Crystal, Symmetry, Functional, Remark, Result
MnK6Sb5S12, C2, ML-r2SCAN+rVV10, -, modulus of elasticity in shear 9.7 GPa
TlKCl3, R-3, ML-r2SCAN+rVV10, -, electron effective mass m* 0.87 m_0
39.4In2O3·24.2GeO2·12.1Bi2O3·24.2ZrO2 glass, -, ML-r2SCAN with HSE06's shift, a learned potential made the glass; this method failed a lab check, estimated Tauc band gap 3.32 eV
P6_3/mmc Ti(10-10)/Pm-3m ScPt(110), -, ML-r2SCAN+rVV10, this method failed a lab check, interface separation energy 3.41 J/m²
orthorhombic perovskite-structured NaTaO3(120)/Tl(0001) interface, -, ML-r2SCAN+rVV10, this method failed a lab check, work of interfacial separation per unit area 0.31 J/m²
amorphous Si0.9Mg0.1O1.9/InAs interface, -, ML-r2SCAN with hybrid band edges, a learned potential made the glass; this method failed a lab check, conduction band offset (insulator relative to the semiconductor) 4.95 eV
crystalline Hf3Nb/amorphous Al2O3 interface, -, ML-r²SCAN, a learned potential made the glass, work of separation with slabs frozen at the interface geometry 4.08 J/m²
nickel bismuthide, P6_3/mmc, ML-r²SCAN, -, K_0 103 GPa